Rough figures, taken from calculations and perturbed at random

sapphire (aluminum oxide), N(O)–H(i); approximate HSE06 (remark: N_O–H_i(+4) may not be converged; the host may rearrange around N_O–H_i(+4)); binding energy (positive if they attract) (N_O(+3) + H_i(+1) → N_O–H_i(+4)): -1.35 eV
monoclinic zirconium dioxide, Nb(Zr)–Y(Zr); approximate HSE06; transition level below conduction band (+1/0): 4.65 eV
baddeleyite-type hafnia, Sc(Hf)–Si(Hf); approximate HSE06; transition level below conduction band (0/-1): 4.49 eV
GaN (space group P63mc), In migration by the vacancy mechanism, wurtzite, on Ga's site, paired with a vacancy of Ga, charge -3; approximate HSE06; migration barrier (within the (0 0 1) plane): 2.69 eV
β-Ga2O3 (space group C2/m), Mg on Ga's site next to S on O's site; approximate HSE06; binding energy (positive if they attract) (between neutral defects): 0.82 eV